Q: What does ML-DFT (r2SCAN) give for the Si3Os/a-SiO2 interface (remark: a learned potential made the glass; this method failed a lab check)?
A: The eWF is 4.3 eV.

Q: What does ML-r²SCAN and HSE06 give for Co6IrO12 [R-3]?
A: The clamped-ion dielectric permittivity ε(∞) is 10.

Task: estimate the ML-HSE06 on a learned potential's paths result for vacancy-mediated silver self-diffusion in Ag2ZnSiSe2S2 [No. 5] (ion charge: 1, path: the easiest).
Answer: Em 0.4 eV

Task: estimate the ML-HSE06+SOC result for GaAs0.875Sb0.125/Al0.75Ga0.25As on GaAs(001) (remark: this method failed a lab check).
Answer: barrier height for holes going from the first layer to the second layer 0.7 eV

Q: What does ML-r²SCAN+rVV10 give for Cr5In2Ga2Se6S6 [No. 10]?
A: The formation energy from the elements is -0.8 eV/atom.

Q: What does ML-DFT (r2SCAN) give for Sb and Po on each other's sites in Sb2Po3 [R-3m] (charge: 0)?
A: The formation energy of a close antisite pair is 0.2 eV.

Q: What does ML-r²SCAN+U give for Ca3Co3Ge6MoHO20 [No. 143]?
A: The electron band mass is 0.6 m_0.

Q: What does ML-r²SCAN+rVV10 give for Cs2RbBi3Se6 [No. 1]?
A: The predicted Eg is 1.5 eV.

Q: What does ML-r²SCAN+rVV10 with HSE06 band edges give for C on Sb's site in Ag3SbSe2S2 [C2] (in the growth that favours it most) (remark: further charges may be stable)?
A: The midgap formation energy is 2.5 eV.

Task: estimate the ML-hybrid DFT (HSE06) result for a-Al0.76Si0.24O1.099N0.347 (remark: a learned potential made the glass).
Answer: predicted Eg including tail states 4.3 eV

Task: estimate the ML-DFT (r2SCAN) result for SrGeRuO5 [No. 15].
Answer: electron band mass 1.4 m_0

Q: What does ML-r²SCAN, from the Fermi surface give for Cu3P3In [Cm]?
A: The average Drude plasma frequency is 3.9 eV.

Task: estimate the ML-r²SCAN with HSE06 band edges result for Er/c-BN(110) (remark: this method failed a lab check; 4f levels left out).
Answer: φBn 3.1 eV

Task: estimate the ML-r²SCAN+rVV10 result for Fm-3m PbSe(110) on P42/mnm TiO2(100), fit 2 (remark: this method failed a lab check).
Answer: work of interfacial separation 0.4 J/m^2

Q: What does ML-r²SCAN with HSE06 band edges give for VNi3/AlGaN2(0001) (remark: this method failed a lab check)?
A: The φBn is 1.6 eV.

Task: estimate the ML-r²SCAN+rVV10 result for CsGe2SiP3(102) [No. 62].
Answer: IP 3.8 eV